Surrogate-model predictions

V(110) in contact with SiO₂(100) (rutile type); surrogate r²SCAN+rVV10 (remark: this method failed a lab check: a work of adhesion's change between two substrates); work of separation (WoS) 1.7 J/m²
I4/mmm WSi2(001) on I-42d AgInTe2(110); surrogate r²SCAN+rVV10 (remark: this method failed a lab check: work of separation); work of interfacial separation 1.2 J/m²
L21 Co₂FeAl(100)/trigonal Co₂AlSi₂(01-11) interface; surrogate r²SCAN+rVV10; work of interfacial separation 4 J/m²
orthorhombic CaSc₂O₄(100)/zircon-type NbBO₄(100) interface; surrogate r²SCAN+rVV10; work of interfacial separation 1.2 J/m²
P63/mmc LiNbO2(0001) on I4/mmm Sr4P2O(001); surrogate r²SCAN+rVV10; work of interfacial separation 1.3 J/m²
I4/mmm In(101) on R-3m RbDyO2(10-14); surrogate r²SCAN+rVV10 (remark: this method failed a lab check: work of separation); work of interfacial separation 0.7 J/m²
cubic LiZn(100)/tetragonal Mo₃B₂(201) interface; surrogate r²SCAN+rVV10; work of interfacial separation 2.7 J/m²
cubic HfB₁₂(111)/grossite CaAl₄O₇(100) interface; surrogate r²SCAN+rVV10 (remark: this method failed a lab check: work of separation); work of interfacial separation 1.5 J/m²
bcc V(111)/fcc Au(110) interface; surrogate r²SCAN+rVV10; work of interfacial separation 4 J/m²
Rh(111) in contact with ruthenium diboride-structured OsB₂(210); surrogate r²SCAN+rVV10 (remark: this method has passed no lab check, and failed one on pairs that react); work of separation (WoS) 4.1 J/m²
Pm-3m HoTl(110) on Im-3m Nb(100); surrogate r²SCAN+rVV10; work of interfacial separation 2.9 J/m²
orthorhombic Ag₂SeO₄(111)/tetragonal CaO₂(001) interface; surrogate r²SCAN+rVV10; work of interfacial separation 0.6 J/m²